| Formula | Space group | Functional | Result |
|---|---|---|---|
| Ba10NaZr3TlO18 | Cc | ML-DFT (r2SCAN) | largest longitudinal d 3.9 pC/N |
| mercuric chloride | I-42d, tetragonal | ML-r²SCAN and r²SCAN+rVV10 | highest polar longitudinal frequency 282 cm-1 |